Estimated by a model fitted to DFT

Q: What does estimated HSE06 give for interstitial F next to interstitial Ni in zinc-blende ZnSe (F-43m)?
A: The binding energy (positive if they attract) (between neutral defects) is 1.43 eV.

Task: estimate the ML-predicted HSE06 result for boron at the aluminum position paired with bromine at the oxygen position (B_Al–Br_O) in θ-Al₂O₃ (remark: shallow levels aren't counted).
Answer: transition level above valence band (+1/-1) 6.01 eV